NaPa2O5 (Cmcm, #63) by ML-r2SCAN (remark: probably metallic, and in good metals electrons carry most of the heat) => minimum lattice thermal conductivity 0.85 W/(m K)
Mg2Ir5PB2 (P4/mbm, #127) by ML-r2SCAN (remark: probably metallic, and in good metals electrons carry most of the heat) => minimum lattice thermal conductivity 1.10 W/(m K)
TaCo2Cu (I4/mmm, #139) by ML-r2SCAN (remark: probably metallic, and in good metals electrons carry most of the heat) => minimum lattice thermal conductivity 1.10 W/(m K)
HfTi3As2P2 (P3m1, #156) by ML-r2SCAN (remark: probably metallic, and in good metals electrons carry most of the heat) => minimum lattice thermal conductivity 1.16 W/(m K)
Os4Te3Se2S3 (R3, #146) by ML-r2SCAN+rVV10 => minimum lattice thermal conductivity 0.97 W/(m K)
Cr2Co3Ir3 (P-6m2) by ML-r2SCAN (remark: probably metallic, and in good metals electrons carry most of the heat) => minimum lattice thermal conductivity 1.15 W/(m K)
Mg3CuB7 (Cmcm, #63) by ML-r2SCAN (remark: probably metallic, and in good metals electrons carry most of the heat) => minimum lattice thermal conductivity 2.68 W/(m K)
Ga3CuN (Pm-3m, #221) by ML-r2SCAN (remark: probably metallic, and in good metals electrons carry most of the heat) => minimum lattice thermal conductivity 1.12 W/(m K)
Ca3Cu4Si2 (C2/m, #12) by ML-r2SCAN (remark: probably metallic, and in good metals electrons carry most of the heat) => minimum lattice thermal conductivity 0.807 W/(m K)
C24H30CdP4O10Se2 (C2, #5) by ML-r2SCAN+rVV10 => minimum lattice thermal conductivity 0.824 W/(m K)
LaAgNb2O7 (I-4m2) by ML-r2SCAN => minimum lattice thermal conductivity 0.92 W/(m K)
Ba2SrCrO6 (Fm-3m, #225) by ML-r2SCAN => minimum lattice thermal conductivity 1.00 W/(m K)
La3Y3VAsO12 (Cc, #9) by ML-r2SCAN => minimum lattice thermal conductivity 1.15 W/(m K)
Co3O2F4 (P42/mnm) by ML-r2SCAN+U => minimum lattice thermal conductivity 1.47 W/(m K)
EuAuAl (Pnma, #62) by ML-r2SCAN (remark: probably metallic, and in good metals electrons carry most of the heat) => minimum lattice thermal conductivity 0.485 W/(m K)
La2CuAl (P-62m, #189) by ML-r2SCAN (remark: probably metallic, and in good metals electrons carry most of the heat) => minimum lattice thermal conductivity 0.445 W/(m K)